Estimates for ideal, clean interfaces

- CdSb-type ZnAs(010) with an AlB2-type YSi$_2$(10-11) overlayer: estimated r²SCAN+rVV10 (remark: this method failed a lab check: work of separation) work of separation per unit area 1.14 J/m^2
- fcc Co(110) with a L10 NbIr(110) overlayer: estimated r²SCAN+rVV10 work of separation per unit area 4.6 J/m^2
- rhombohedral MgCN$_2$(01-12) with a fcc Cu(100) overlayer: estimated r²SCAN+rVV10 (remark: this method failed a lab check: work of separation) work of separation per unit area 0.81 J/m^2
- orthorhombic IrGe(101) with a cubic Cu$_3$Au(111) overlayer: estimated r²SCAN+rVV10 work of separation per unit area 2.8 J/m^2
- B$_{27}$-TiB(001) with a monoclinic Ni$_3$Sn$_4$(001) overlayer: estimated r²SCAN+rVV10 work of separation per unit area 3.37 J/m^2
- orthorhombic RuP$_2$(101) with a cubic LaS(100) overlayer: estimated r²SCAN+rVV10 (remark: this method failed a lab check: work of separation) work of separation per unit area 2.33 J/m^2
- orthorhombic Ba$_5$Sb$_4$(201) with a cubic YB$_{12}$(111) overlayer: estimated r²SCAN+rVV10 (remark: this method failed a lab check: work of separation) work of separation per unit area 1.68 J/m^2
- C15 ZrW$_2$(110) with a hexagonal MnBi(10-10) overlayer: estimated r²SCAN+rVV10 work of separation per unit area 2.81 J/m^2
- cubic Li$_2$AgSb(110) with a TiO$_2$(110) [P4$_2$/mnm] overlayer: estimated r²SCAN+rVV10 work of separation per unit area 1.3 J/m^2
- cubic ZnSe(110) with an orthorhombic SrGd$_2$O$_4$(001) overlayer: estimated r²SCAN+rVV10 work of separation per unit area 0.57 J/m^2
- P21/c MoO2(10-1) on P-3m1 HfSe2(0001): estimated r²SCAN+rVV10 (remark: this method failed a lab check: work of separation) work of separation per unit area 0.21 J/m^2
- tetragonal BaSrTi$_2$O$_6$(110) [perovskite (100)] with a bcc Li(110) overlayer: estimated r²SCAN+rVV10 (remark: this method failed a lab check: work of separation) work of separation per unit area 1.83 J/m^2
- Pnma LaAsTe(001) on R-3m RbTmO2(10-11): estimated r²SCAN+rVV10 work of separation per unit area 0.59 J/m^2
- CaSnO$_3$(001) with a Ba(110) overlayer: estimated r²SCAN+rVV10 (remark: this method failed a lab check: a work of adhesion's change between two substrates) interface separation energy 2.49 J/m^2
- cubic KNiF$_3$(100) with a trigonal Co$_2$AlSi$_2$(01-11) overlayer: estimated r²SCAN+rVV10 (remark: this method failed a lab check: work of separation) work of separation per unit area 1.02 J/m^2
- Pm-3m NbO(100) on Fm-3m Au(110): estimated r²SCAN+rVV10 work of separation per unit area 3.34 J/m^2